Machine-learning estimates, not calculations

β-Si3N4 in P63/m, complex formed by C in an interstitial position and Si-site C
functional: ML-HSE06 hybrid DFT
remark: shallow levels aren't counted
transition level above valence band (+2/+1): 1.4 eV

wurtzite GaN, complex formed by Ga-site Sr and N-site F
functional: ML-estimated HSE06 hybrid DFT
remark: shallow levels aren't counted
transition level below conduction band (+1/-1): 0.16 eV

monoclinic HfO2 in P21/c, complex formed by H in an interstitial position and Cu in an interstitial position
functional: ML-predicted HSE06 hybrid DFT
binding energy (positive if they attract) (Cu_i(+1) + H_i(-1) → Cu_i–H_i(0)): 0.84 eV

bulk 2H-MoS2 in P63/mmc, interstitial O (O_{i}) diffusion, q = -2
functional: ML-estimated HSE06 hybrid DFT
migration barrier: 1.51 eV

zinc blende GaAs, complex formed by Cu in an interstitial position and As-site Si
functional: ML-HSE06 hybrid DFT
binding energy (positive if they attract) (Fermi level at mid-gap): 0.55 eV

wurtzite ZnO, complex formed by Zn-site Zr and Zn-site C
functional: estimated HSE06 hybrid DFT
binding energy (positive if they attract) (between neutral defects): 1.11 eV

zinc blende BN in F-43m, interstitial Cr (Cr_{i}) diffusion, q = +3
functional: surrogate r2SCAN meta-GGA
migration barrier: 2.76 eV

zinc blende InP, complex formed by In-site K and P-site Ga
functional: ML-predicted HSE06 hybrid DFT
remark: shallow levels aren't counted
transition level above valence band (+2/0): 0.76 eV

monoclinic ZrO2 in P21/c, complex formed by Cl in an interstitial position and Zr-site Ga
functional: ML-HSE06 hybrid DFT
remark: shallow levels aren't counted
transition level below conduction band (-1/-2): 1.3 eV

BAs in F-43m, La migration by the vacancy mechanism, zinc-blende, on B's site, paired with a vacancy of B, charge +3
functional: ML-predicted r2SCAN meta-GGA
migration barrier: 4.02 eV

4H-SiC, complex formed by N in an interstitial position and C-site B
functional: ML-estimated HSE06 hybrid DFT
binding energy (positive if they attract) (B_C(0) + N_i(+1) → B_C–N_i(+1)): 2.57 eV

anatase TiO2 in I41/amd, vacancy-assisted diffusion of substitutional Se on O sites, q = +2
functional: ML-estimated HSE06 hybrid DFT
migration barrier: 2.19 eV